Estimates, from a fitted model

Each compound, then its ML-estimated ε_0
Sr0.4Ba0.6V3O7 | 10.6
Be0.39Mg0.61O (Fm-3m) | 9.7
Ba4GdB3O10 | 11.8
CoHgS2 | 15.5
NaBr0.9Cl0.1 | 6.3
Sr3NdNb3O12 | 35.0
LuSCl | 9.7
RbCa2S10Nb3 | 27.1
KNaTiO3 | 11.3
Ca2CuWO6 | 20.2
GaN0.97Sb0.03 | 10.2
Ca(BrO3)2 | 6.8
BaLi2Ta2O7 | 41.0
Sr10Ca3V6RuO30 | 12.3
LiNdAs2H2CO7 | 8.5
Al0.62Ga0.38N | 9.3
GaAuO3 | 9.5
ScCoS3 | 16.0
PbSiHfO6 (P312) | 16.8
SrHf0.76Ti0.24O3 | 42.8
TbTiTa0.2Nb0.8O6 | 27.2
Ca3MnBaO6 | 15.5
ErFeWO6 | 23.1
Ca0.9Sr0.1O | 12.8
Ba3BSbO3 | 13.2
Mn2Ge3In2O11 | 10.6
Sr3Mn2P4O16 | 8.4
Eu2Y2Mn3ZnO13 | 22.1
MgGeP2 | 10.8
CeCTaO6 | 19.5
LiSiFeO4 | 10.3
Y0.1Hf0.9O1.943 | 23.7